Calculated results with some random noise added

| compound | symmetry | system | functional | result |
|---|---|---|---|---|
| α-Al2O3 | R-3c | Ca_Al-Ga_Al complex | approximate HSE06 | binding energy (positive if they attract) (Ca_Al(+2) + Ga_Al(0) → Ca_Al–Ga_Al(+2)) 0.04 eV |
| polar orthorhombic HfO2 | Pca21 | La in place of one Hf atom paired with a H atom at an interstitial site | approximate HSE06 | binding energy (positive if they attract) (between neutral defects) 4.76 eV |